# Properties predicted by machine learning for real and hypothetical materials (not simulated directly)

- Rb2PO4 [P21/c]: ML-r2SCAN with spin–orbit coupling r2SCAN band gap with spin-orbit coupling 4.05 eV
- ErRhGa5 [P4/mmm]: ML-r2SCAN average acoustic velocity 2.83 km/s